Output of a DFT surrogate (not first-principles results):

Q: What does ML-hybrid DFT (HSE06) give for N on Te's site in Mg3HgTe4 in P-43m (remark: further charges may be stable)?
A: The acceptor level (0/1-) above E$_v$ is 0.29 eV.

Task: estimate the ML-r2SCAN+rVV10 result for amorphous H41Al15N24Rh20 at 2.376 g/cm³ (remark: a learned potential made the glass).
Answer: elastic modulus 151 GPa